Estimates, from a fitted model

ML-estimated fundamental band gap [eV]:
Si0.7Sn0.3O2, 5.57
Na0.5K0.5Sb, 0.79
Sr4Mn6AgSbP6, 0.59
KTaS3, 1.12
KSmSe2, 2.95
O6TiYb2Zn, 3.46
Ba2SmTaS6, 1.59
Al0.87In0.13N, 4.71
Rb4H30Se2O23, 5.62
CeHI2, 2.62
MnCr2CoO6, 1.45
Se8V2Zn3, 1.23
Rb5Hg2GeCl11, 3.26
Eu3Y4S9, 1.87
(NH4)2PbCl6, 3.85
Al1.97Hf0.03O3, 7.83
InBr0.75Cl0.25, 2.05
AgIn0.83Al0.17Se2, 1.48
ZnSnP0.19As1.81, 0.78
Hg2IrO6 (P212121, orthorhombic), 0.88
Tl3AgTeS9, 1.66
Ag2TeO4, 2.08
BaMg2As2, 1.55
Ca3Bi(NbO4)3, 3.52
Cd0.22Hg0.78Se, 0.48
SrBiSe2Br (P4/nmm, tetragonal), 0.83
MnBaGe2O6, 3.19
Sr3AsSe4Cl, 2.22
K6Zn3Si6Hg3As14, 1.39
Sc8Sr5.25Pb1.75Se19 (C2/c, monoclinic), 1.50
Rb2ZnGeS4, 3.41
K3La0.99Ce0.01As2O8, 5.41